ML estimates for materials that may not exist (not calculations)

ML-r²SCAN predicts that amorphous Co55B25Ti20 (remark: a learned potential made the glass) has a density of 7.21 g/cm³.
ML-r2SCAN with HSE06 band edges predicts that Ti on Ca's site in CaTiO3 (Pnma) (in the growth that favours it most) (remark: further charges may be stable) has a formation energy with Fermi level in mid gap of -2.48 eV.
ML-r²SCAN predicts that neutral Vac_N in Y9In3N2 (No. 164) (N-rich conditions) has a formation energy of 4.23 eV.
ML-r²SCAN gives SrSi2O5 (No. 64) a static dielectric constant of 11.9.
ML-r²SCAN predicts that a solid solution of rhenium in aluminum at a temperature of 650 K has a free energy of segregation to grain boundaries of -0.29 eV.
ML-r2SCAN+U predicts that NiCr2SiO4 (No. 8) (at a temperature of 300 K) has an isotopically pure lattice thermal conductivity of 7.4 W/(m K).
ML-RPBE gives CaPd2Pt3 (0001) (No. 176) an adsorption energy of H by RPBE of -0.64 eV.
ML-r²SCAN predicts that a single In ↔ Ge site swap in LaIn2Ge2 (No. 164) (charge: 0) has an energy to exchange two nearby atoms of 0.85 eV.
ML-r²SCAN gives Ca2SiB2O7 (No. 2) a mean electron effective mass of 0.60 electron masses.
ML-HSE06 gives CaMnSiS4 (No. 82) (remark: without LO-TO splitting) a highest zone-center phonon frequency of 529 cm⁻¹.
ML-r2SCAN+rVV10 gives PtC10N2H10Cl4 (No. 12) a mean electron effective mass of 2.8 electron masses.
an ML model of a dielectric-dependent hybrid + SOC predicts that the β-Al1.25In0.25Ga0.5O3/β-Ga1.25Al0.75O3 interface, (−201) orientation, at the in-plane lattice constant of β-Al0.5Ga1.5O3 (remark: this method failed a lab check) has a hole barrier from the first layer into the second of 0.05 eV.
ML-r2SCAN+rVV10 gives GdCu2In (R-3m) a formation energy of -0.29 eV per atom.
ML-r²SCAN gives Ti8Ni8B7Os (No. 69) a plasma frequency of 2.38 eV.
an ML model of a learned potential gives amorphous Ge35As17Se48 a density of 4.47 g/cm³.
ML-r2SCAN with HSE06's shift gives amorphous Y2O3-doped BaO (7.5 mol% Y2O3) (remark: a learned potential made the glass; this method failed a lab check) an estimated Tauc gap of 3.62 eV.